These calculated values have been blurred a little, so none is exact

A copper–nitrogen defect pair (Cu_{i}–N_{O}) in monoclinic HfO2 was studied in approximate HSE06, where its complex binding energy (positive means attraction) for Fermi energy at mid-gap equals 0.62 eV.
A nitrogen–fluorine defect pair (N_{O}–F_{O}) in wurtzite OZn [P63mc] was studied in approximate HSE06, where its complex binding energy (positive means attraction) for Fermi energy at mid-gap equals 0.01 eV.
Within approximate HSE06, a tellurium–germanium defect pair (Te_{Si}–Ge_{Si}) in Si-I is found to have a complex binding energy (positive means attraction) for (Ge_{Si}-Te_{Si})^{0} formed from Ge_{Si}^{0} + Te_{Si}^{0} of 0.03 eV.
Within approximate HSE06, a nitrogen–indium defect pair (N_{i}–In_{Ga}) in alpha-GaN (remark: In_Ga–N_i(-1) is lower with its parts further apart) is found to have a transition level ε(0/1-) measured down from the CBM of 1 eV.
Within approximate HSE06, an oxygen–boron defect pair (O_{As}–B_{Ga}) in zinc blende AsGa (remark: B_Ga–O_As(-3) has rearranged away from the named sites; the host may rearrange around O_As(-1)) is found to have a complex binding energy (positive means attraction) for (B_{Ga}-O_{As})^{3-} formed from B_{Ga}^{0} + O_{As}^{1-} + 2 e⁻ of 0.71 eV.
As on Si's site next to Ti on Si's site in 4H-SiC [P63mc] was studied in approximate HSE06, where its complex binding energy (positive means attraction) for (As_{Si}-Ti_{Si})^{1+} formed from As_{Si}^{1+} + Ti_{Si}^{0} equals -0.46 eV.